O8ScVW2 (space group P-1) by ML-r2SCAN → hole mass 4.9 m_e